{"formula": "Ba2SmMgN3", "sg": "C2/m", "case": "(001) face, from the bulk band edges", "xc": "ML-r2SCAN+rVV10", "remark": "4f levels left out", "ionization energy [eV]": 1.84}